Output of a DFT surrogate for real and hypothetical materials (not calculations)

- largely disordered LuTi on amorphous ZrO2: ML-r²SCAN (remark: a learned potential made the glass) W_sep (unrelaxed) 5.19 J/m2
- PtCoO2/AlGaN2(0001) Schottky junction: ML-r2SCAN with HSE06 band edges (remark: this method failed a lab check) Schottky barrier to the conduction band 1.40 eV
- (210)-oriented Pd9Si2 surface (#62): ML-r²SCAN work function φ 4.88 eV
- Ga0.4375In0.5625As/Al0.625Ga0.375As0.6875Sb0.3125 heterojunction, (001) orientation, at the in-plane lattice constant of AlP0.25Sb0.75: ML-HSE06 + spin-orbit coupling (remark: this method failed a lab check) valence band offset (In0.5625Ga0.4375As relative to Al0.625Ga0.375As0.6875Sb0.3125) -0.04 eV
- (021)-oriented Co2Y2Ge3 surface (#63): ML-r²SCAN work function φ 3.25 eV
- In4Cr2GdCeO12 (#14): ML-r2SCAN+U formation enthalpy -2.48 eV/atom
- Mg2ScYLi2Sb4 (#164): ML-r²SCAN modulus of rigidity 32.7 GPa
- Mo14VNb (#65): ML-r²SCAN modulus of rigidity 121 GPa
- Ti4Cr2Ra2O13 (#12): ML-r2SCAN+U me* 5.0 m0
- Al7Fe16Sc6 (#225): ML-r²SCAN predicted E_gap 0.00 eV
- NbIr3 on GaSb(001): ML-r2SCAN with HSE06 band edges (remark: this method failed a lab check) Schottky barrier to the conduction band 0.46 eV
- Y4Zr3O12 (P222): ML-r²SCAN effective hole mass 8.4 m0
- (101)-oriented TiCu2O4 surface (#74): ML-r²SCAN specific surface energy 0.98 J/m2
- (20-1)-oriented Bi4Co3S2 surface (#12): ML-r2SCAN+D4 work function φ 4.10 eV
- Ba2InSbO6 (Fm-3m), La on Ba's site, in the growth that favours it most: ML-r2SCAN with HSE06 band edges (remark: further charges may be stable) defect formation enthalpy with the Fermi energy at midgap -1.24 eV
- RhIrS3 (Pca21), S vacancy: ML-DD-RSH-CAM (remark: further charges may be stable) E(0/+1) - E_VBM 0.30 eV
- α-MoB-type molybdenum monoboride (112)/platinum(111) interface: ML-r2SCAN+rVV10 (remark: this method failed a lab check) interface separation energy 4.41 J/m2
- (12-2)-oriented TiGe2TeS12 surface (#4), from the bulk band edges: ML-r2SCAN+rVV10 ionisation energy 6.07 eV
- Sr4AsSb2Se (#10): ML-r2SCAN+rVV10 compression modulus 39.5 GPa
- GaAg2BSe4 (#82), neutral Ag vacancy (VAg), silver-rich environment: ML-r²SCAN formation energy 0.41 eV
- In4GaRh8Au3 (Fm-3m), (221) surface: ML-r²SCAN work function φ 4.71 eV
- a-Zn0.6Ca0.4O in contact with 4H-SiC: ML-r2SCAN with hybrid band edges (remark: a learned potential made the glass; this method failed a lab check) conduction band offset (Zn0.6Ca0.4O1 relative to 4H-SiC) -1.40 eV
- Ba4Al3CoPt5 (Pnma): ML-GGA-PBEsol bulk resistivity at room temperature 93 micro-ohm cm
- Zr2Cu2Ca5O12 (#42): ML-r2SCAN+U formation enthalpy -2.80 eV/atom